{"compound": "In₅AgSc₆", "space_group": "R-3", "method": "ML-r2SCAN", "elastic constant (C13) [GPa]": 39}
{"compound": "Al₂Ba₂O₅", "space_group": "Pna2₁", "method": "ML-r2SCAN", "hole density of states mass [m_e]": 10.6}
{"compound": "BiPbS₃Cl", "space_group": "C2/m", "method": "ML-r2SCAN+rVV10 shifted to the HSE06 gap", "refractive index at 589 nm": 3.42}
{"compound": "LaZn₂Rh₄Ti", "space_group": "P4/mmm", "method": "ML-r2SCAN", "hydrostatic bulk modulus [GPa]": 158}
{"compound": "PtIrCa₂Si₄", "space_group": "Amm2", "method": "ML-r2SCAN", "interband ε2 (0.75 eV)": 30.4}
{"compound": "Y₃Sc₃C₂O₅", "space_group": "I-4", "method": "ML-r2SCAN shifted to the HSE06 gap", "onset of direct absorption at 1 per μm [eV]": 1.51}
{"compound": "GaZn₃Sc₃", "space_group": "Imm2", "method": "ML-r2SCAN", "bulk over shear modulus": 1.54}
{"compound": "Al2RhPdMn6", "space_group": "R-3m", "method": "ML-r2SCAN", "elastic constant (C44) [GPa]": 50.3}
{"compound": "Si9H16C9S2", "space_group": "C2/c", "method": "ML-r2SCAN+rVV10 shifted to the HSE06 gap", "refractive index at 589 nm (along c)": 2.02}
{"compound": "CrN4S4", "space_group": "I41/amd", "method": "ML-r2SCAN shifted to the HSE06 gap", "birefringence at long wavelengths": 0.41}
{"compound": "MnTiSc₃Ge₅", "space_group": "Pbam", "method": "ML-PBEsol", "states at Fermi level [per eV per atom]": 0.519}
{"compound": "LaSb₅Pd₆", "space_group": "P2/m", "method": "ML-r2SCAN", "daylight through a 10 nm film [%]": 31.4}
{"compound": "Rh₄Cd₃B₄C₃", "space_group": "I4/mmm", "system": "neutral Rh vacancy, at the Rh-rich extreme", "method": "ML-r2SCAN", "unrelaxed formation energy [eV]": 2.58}
{"compound": "ordered Mn₂Mg₀.₅Zn₂.₅", "space_group": "P4/mmm", "method": "ML-r2SCAN", "resistivity times mean free path along best axis [×10⁻¹⁶ Ω m²]": 13.0}
{"compound": "Sc3In3Hf", "space_group": "C2/m", "method": "ML-r2SCAN", "states at the Fermi level [per eV per atom]": 0.672}
{"compound": "SrGeTeO6", "space_group": "P312", "system": "neutral Te vacancy, Te-rich", "method": "ML-r2SCAN", "change of net moment [μB]": 0.01}